Surrogate-model predictions

## HfZrO4 [Pc], Ca on Zr's site next to In on Hf's site, an ordered alloy
ML-estimated HSE06 results
binding energy (Fermi level at mid-gap): -0.25 eV

## alpha-quartz SiO2 [P3221], Zn on Si's site next to a vacancy of Si
estimated HSE06 results
charge-conserving binding energy for Zn_Si(-1) + v_Si(0) → Zn_Si–v_Si(-1): 2.15 eV

## β-Ga2O3 [C2/m], Li on the Ga sublattice as a nearest neighbour of Mo occupying one Ga site
ML-estimated HSE06 results
energy lowering upon pairing, Li_Ga(-2) + Mo_Ga(0) → Li_Ga–Mo_Ga(-2): 0.11 eV

## α-Al2O3, Se at an O site next to a Zr_Al substitution
ML-estimated HSE06 results
binding energy associated with Se_O(0) + Zr_Al(0) → Se_O–Zr_Al(0): 0.37 eV

## m-HfO2, B on the Hf sublattice directly beside a single K interstitial
ML-estimated HSE06 results
binding energy of the complex formed via B_Hf(-3) + K_i(+1) → B_Hf–K_i(-2): 2.13 eV

## wurtzite AlN [P63mc], La on Al's site next to Li on Al's site
ML-predicted HSE06 results
remark: shallow levels aren't counted
0/-1 level, VBM-referenced: 1.41 eV

## germanium, nearest-neighbour pair of an extra Ni atom between lattice sites and a single P atom replacing Ge
estimated HSE06 results
binding energy (positive if they attract) (P_Ge(+1) + Ni_i(0) → P_Ge–Ni_i(+1)): 0.02 eV

## silicon, Sc-on-Si substitution adjacent to substitutional Pt on the Si site
ML-HSE06 results
remark: shallow levels aren't counted
ε(0/-1) − E_V: 0.71 eV

## hafnon, HfSiO4, nearest-neighbour configuration of the Sr_Si substitutional defect and Sr at a site normally held by Si
estimated HSE06 results
remark: shallow levels aren't counted
depth of the -3/-4 level below the CBM: 3.95 eV

## InP [F-43m], Nb_In–V_In complex in the -1 charge state, zinc-blende
estimated HSE06 results
migration enthalpy: 1.88 eV

## cubic diamond (C), Ti occupying one C site and interstitial Cu on neighbouring sites
ML-HSE06 results
remark: shallow levels aren't counted
distance of the 0/-1 level below the conduction band: 1.21 eV

## zinc-blende ZnSe, Ga on Zn's site next to Sb on Zn's site
estimated HSE06 results
fixed-charge binding energy (q = +1): 0.16 eV